Q: What does ML-r2SCAN+U shifted to the HSE06 gap give for Sm₂BaO₄ [Cmce]?
A: The linear absorption coefficient (direct transitions, 589 nm) is 0 per μm.

Q: What does ML-r2SCAN+rVV10 give for Fr2Li3Be3P13 [P-6m2]?
A: The elastic stiffness constant C33 is 77 GPa.

Task: estimate the ML-DFT (r2SCAN) result for In₂OF₄ [P4₂/mnm].
Answer: conduction-band effective mass along c 0.4 m_0

Q: What does ML-DFT (r2SCAN) give for KZr₂Sc₂Ta₃O₁₅ [P1̄]?
A: The universal elastic anisotropy (A_U) is 2.7.